Estimates for ideal, clean interfaces

At the ML-estimated r²SCAN+rVV10 level, Ta(110) on top of K2Pt(111) (remark: this method failed a lab check: work of separation) shows a work of separation per unit area of 2.01 J/m².
According to ML-estimated r²SCAN+rVV10, Pd3Sn(111) on top of SnNb2O6(100) (remark: this method failed a lab check: work of separation) has a work of separation per unit area of 1.06 J/m².
According to ML-estimated r²SCAN+rVV10, P42/mnm IrO2(110) on P6/mmm YB2(10-11) has a work of separation per unit area of 3.75 J/m².
At the ML-estimated r²SCAN+rVV10 level, Fm-3m ScSe(100) on Fm-3m InTe(100) shows a work of separation per unit area of 0.86 J/m².
At the ML-estimated r²SCAN+rVV10 level, HfSi2(021) on top of TaN(10-11) (P-62m) shows a work of separation per unit area of 2.74 J/m².
At the ML-estimated r²SCAN+rVV10 level, I41/a CaWO4(001) on P-421m BaTe3(001) shows a work of separation per unit area of 0.26 J/m².
According to ML-estimated r²SCAN+rVV10, Ru(0001) on top of ilmenite-type CaSnO3(0001) (remark: this method failed a lab check: work of separation) has a work of separation per unit area of 0.81 J/m².
At the ML-estimated r²SCAN+rVV10 level, Cmcm Pd3Te2(110) on C2/m BiS2(10-1) (remark: this method failed a lab check: work of separation) shows a work of separation per unit area of 1.11 J/m².
According to ML-estimated r²SCAN+rVV10, CaAg(010) on top of MgPd(100) has a work of separation per unit area of 2.6 J/m².
At the ML-estimated r²SCAN+rVV10 level, TiSe(10-10) on top of Ge(111) (remark: this method failed a lab check: work of separation) shows a work of separation per unit area of 1.25 J/m².
At the ML-estimated r²SCAN+rVV10 level, V(100) on top of NdCd(110) shows a work of separation per unit area of 2.81 J/m².
At the ML-estimated r²SCAN+rVV10 level, Ti8C5(0001) on top of RbDyO2(0001) (remark: this method failed a lab check: work of separation) shows a work of separation per unit area of 0.47 J/m².
At the ML-estimated r²SCAN+rVV10 level, ScPd3(110) on top of Sr(10-11) shows a work of separation per unit area of 2.68 J/m².
According to ML-estimated r²SCAN+rVV10, CuAu(110) on top of Mg2Sn(111) (remark: this method failed a lab check: work of separation) has a work of separation per unit area of 1.66 J/m².
At the ML-estimated r²SCAN+rVV10 level, V3Sb(110) on top of NbP(103) shows a work of separation per unit area of 4.64 J/m².
According to ML-estimated r²SCAN+rVV10, Ti3InN(100) on top of KBr(100) (remark: this method failed a lab check: work of separation) has a work of separation per unit area of 0.32 J/m².
At the ML-estimated r²SCAN+rVV10 level, YRh2(111) on top of In(001) shows a work of separation per unit area of 2.87 J/m².
At the ML-estimated r²SCAN+rVV10 level, ScSb(100) on top of PtGe2(110) shows a work of separation per unit area of 0.99 J/m².
According to ML-estimated r²SCAN+rVV10, Sb(0001) on top of Nb(110) has a work of separation per unit area of 1.84 J/m².
At the ML-estimated r²SCAN+rVV10 level, HoHg(111) on top of PdCu3(111) shows a work of separation per unit area of 3.01 J/m².
According to ML-estimated r²SCAN+rVV10, Er(10-11) on top of HoTl(110) has a work of separation per unit area of 2.26 J/m².
At the ML-estimated r²SCAN+rVV10 level, Pnnm Ti2Se(110) on C2/m ZnV2O6(001) (remark: this method failed a lab check: work of separation) shows a work of separation per unit area of 3.06 J/m².
At the ML-estimated r²SCAN+rVV10 level, Pnma IrSi(010) on Pm-3m VIr3(110) shows a work of separation per unit area of 4.44 J/m².
At the ML-estimated r²SCAN+rVV10 level, F-43m AlAs(111)A on Fm-3m Be2C(111) shows a work of separation per unit area of 0.72 J/m².